compound & symmetry & system & functional & remark & result \\
\hline
ZnCa$_{2}$Si$_{3}$N$_{6}$ & Cm, #8 & - & ML-r²SCAN, quasi-harmonic to first order & - & mean linear thermal expansion at 300 K by r2SCAN 6.1 10⁻⁶/K \\
C$_{13}$H$_{16}$AgClN$_{2}$ & P2, #3 & - & ML-r²SCAN+rVV10 & - & hole mass 6.2 m_e \\
CoSeF & P2/m, #10 & evaluated at temperature T = 300 K & ML-r2SCAN & - & isotopically pure lattice thermal conductivity 6.6 W/(m K) \\
amorphous In36As33Zr31 oxide & - & - & ML-r2SCAN & a learned potential made the glass & static dielectric constant 14.9 \\
As$_{2}$TeS$_{2}$ & P2$_{1}$/c, #14 & S$_{\mathrm{i}}$ & ML-r²SCAN+rVV10 with HSE06 band edges & further charges may be stable & transition level above valence band (+1/0) 0.24 eV \\
amorphous In66P34 oxide & - & - & ML-r2SCAN & a learned potential made the glass & static dielectric constant 11.6 \\
SnSe (100) [Pnma]/tetragonal PtS (110) junction, lattice match 3 & - & - & ML-r²SCAN+rVV10 with HSE06 band edges & - & valence offset (film less substrate) 0.19 eV \\
largely disordered Al3Pb on amorphous SiO2 & - & - & ML-r2SCAN & a learned potential made the glass & unrelaxed work of separation 0.44 J/m² \\
Al (110)/1L-MoSi$_{2}$N$_{4}$ contact & - & - & ML-r²SCAN+rVV10 & - & unrelaxed work of separation 0.28 J/m² \\
IrSi (010)–NiAl (110) interface & - & - & ML-r²SCAN+rVV10 & this method failed a lab check & work of separation 3.46 J/m² \\
pyrochlore Sn$_{2}$Ta$_{2}$O$_{7}$ & - & - & ML-r2SCAN & - & shear modulus 92 GPa \\
ZnS2 & Pa-3 & (100) surface & ML-r²SCAN+rVV10 & - & ionization energy 5.37 eV \\
Zr15Ni16Sn14P2 & Cm & - & ML-r2SCAN & - & bulk modulus 136 GPa \\
K$_{6}$Cu$_{2}$N(10$\bar{1}$0) surface & P$\bar{3}$m1, #164 & - & ML-r2SCAN & - & work function 2.22 eV \\
film of cubic PbSe (100) on orthorhombic Rb$_{2}$PtS$_{2}$ (011) & - & - & ML-r²SCAN+rVV10 & this method failed a lab check & work of separation 0.45 J/m² \\
Sr$_{2}$Zn$_{2}$SbAsSe & P6$_{3}$/mmc, #194 & - & ML-r2SCAN & - & electron effective mass 0.188 electron masses \\